According to ML-r2SCAN+rVV10 with HSE06 band edges, tetragonal BaAl$_{2}$Te$_{4}$ (100) with a hexagonal strontium (10$\bar{1}$1) overlayer (remark: this method failed a lab check) has a Φ$_{Bn}$ of 0.09 eV.
According to ML-r2SCAN+rVV10, hexagonal Sn$_{2}$Nb$_{9}$Te$_{6}$ (space group P$\bar{6}$2m) has a modulus of elasticity in shear of 34.0 GPa.